Estimates, from a fitted model

For each compound: ML-estimated Vickers hardness [GPa]; ML-estimated characteristic Debye temperature [K]; ML-estimated Young's modulus [GPa]; ML-estimated linear thermal expansion coefficient [10⁻⁶ K⁻¹]
SiMo₂ | 12 540 329 7.5
BaMg6 | 1.8 304 44.0 21
RuRhNiS (Fm3̄m, No. 225) | 3.3 332 190 11
Ir0.94Nb0.06 | 3.4 395 514 6.4
Mn4Zn3Si3SeO12 | 5.4 428 99 5.1
Cd₇Pt₃ | 3.0 208 89 13
Ni₀.₈Cr₀.₂Pt₂ | 2.3 282 228 11
Au₃C | 2.7 161 81 14
ScTl₃ | 0.78 133 39.9 23
Nb0.64Mo0.36 | 3.3 335 170 6.8
LaIr12 | 4.9 328 382 5.9
Ir₂C | 12 336 326 6.7
CuPdO₃ | 6.6 373 134 8
Ta₃Ge | 9 257 221 6.5
TiAl₂O₄F₂ (Pnma, No. 62) | 11 728 243 7.7
Pt₀.₈Rh₀.₂ | 0.80 258 200 9
Ti₀.₆Nb₀.₄C | 32 838 499 7.7
CrFeCuNi | 2.2 401 180 14
Co₀.₆₇₂Zn₀.₂₈₈Fe₀.₀₁₅Ni₀.₀₂₉SbS₀.₉₉₆ | 6.3 348 137 11
LiCa₂C₃ | 4.7 449 81 14
Cr₂.₃₇Ti₀.₆₃ | 8 543 242 8
Ag₃As | 1.5 195 65 22
CoRh₃W | 5.5 405 344 9
Mg₀.₇₅Zn₀.₂₅GeO₃ | 10 571 180 7.5
CsCd2I5 | 0.58 99.7 15.3 30
Cr₃CuS₆ | 4.6 357 96 10
Ga₃Na | 2.6 275 55 25
AsPd0.006Ru0.026Rh0.978Au0.0012F0.0048 | 7.4 325 180 11
CrSbS (Pbca, No. 61) | 3.9 295 88 11
WS1.2O0.8 | 9 272 130 6.5
Li₂Al₂SeS₃ | 2.7 367 57 10
Mg0.4Sc0.6 | 1.5 370 70 15